Surrogate-model predictions

## Na(110) on YAlO3(001) (orthorhombic perovskite structure)
ML-r2SCAN+rVV10 results
remark: this method failed a lab check: a work of adhesion's change between two substrates
ideal work of separation (W_sep): 0.7 J/m2

## VNi₃(101) grown on AlSb(110)
ML-r2SCAN+rVV10 results
remark: this method failed a lab check: work of separation
separation work: 3.3 J/m2